Estimates for ideal, clean interfaces

{"formula": "R-3m As(0001) on P63/mmc Ru(10-10)", "xc": "ML-estimated r2SCAN+rVV10", "work of separation W_sep [J m-2]": 2.7}
{"formula": "B2 HoMg(110)/cubic TiIr3(100)", "xc": "ML-estimated r2SCAN+rVV10", "work of separation W_sep [J m-2]": 4.3}
{"formula": "P4/mmm MnIr(112) on I41md TaAs(001)", "xc": "ML-estimated r2SCAN+rVV10", "work of separation W_sep [J m-2]": 4.6}
{"formula": "cubic TmMg(100)/orthorhombic ZnSiN2(100)", "xc": "ML-estimated r2SCAN+rVV10", "remark": "this method failed a lab check: work of separation", "work of separation W_sep [J m-2]": 3}
{"formula": "C40 TaGe2(10-11)/rhombohedral RbLaO2(10-14)", "xc": "ML-estimated r2SCAN+rVV10", "remark": "this method failed a lab check: work of separation", "work of separation W_sep [J m-2]": 1.1}
{"formula": "tetragonal PdHg(110)/hexagonal AuSn(10-10)", "xc": "ML-estimated r2SCAN+rVV10", "work of separation W_sep [J m-2]": 1.5}
{"formula": "cubic CoSi(110)/tetragonal Ti5Te4(110)", "xc": "ML-estimated r2SCAN+rVV10", "work of separation W_sep [J m-2]": 1.2}
{"formula": "Be(0001) on TaN-ended TaN(10−11) (tungsten carbide structure)", "xc": "ML-estimated r2SCAN+rVV10", "remark": "this method has passed no lab check, and failed one on pairs that react", "work of separation W_sep [J m-2]": 3.4}
{"formula": "Pm-3m VTc(100) on P63/mmc Mg(10-10)", "xc": "ML-estimated r2SCAN+rVV10", "work of separation W_sep [J m-2]": 3.1}
{"formula": "α-Th(110)/cubic Ca3BiN(110)", "xc": "ML-estimated r2SCAN+rVV10", "remark": "this method failed a lab check: work of separation", "work of separation W_sep [J m-2]": 1.1}
{"formula": "fcc Pt(110)/rock-salt LiF(100)", "xc": "ML-estimated r2SCAN+rVV10", "remark": "this method failed a lab check: work of separation", "work of separation W_sep [J m-2]": 0.5}
{"formula": "fcc Cu(100)/cubic BeSe(100)", "xc": "ML-estimated r2SCAN+rVV10", "remark": "this method failed a lab check: work of separation", "work of separation W_sep [J m-2]": 1.6}
{"formula": "P4/mbm Mo3B2(110) on Ia-3 Ho2O3(110)", "xc": "ML-estimated r2SCAN+rVV10", "remark": "this method failed a lab check: work of separation", "work of separation W_sep [J m-2]": 2.2}
{"formula": "monoclinic Ta6S(100)/cubic Ti2C(110)", "xc": "ML-estimated r2SCAN+rVV10", "work of separation W_sep [J m-2]": 3.8}
{"formula": "tetragonal AuI(001)/marcasite-type OsSb2(110)", "xc": "ML-estimated r2SCAN+rVV10", "work of separation W_sep [J m-2]": 0.3}
{"formula": "cubic LaRu2(111)/cubic CaS(100)", "xc": "ML-estimated r2SCAN+rVV10", "remark": "this method failed a lab check: work of separation", "work of separation W_sep [J m-2]": 1}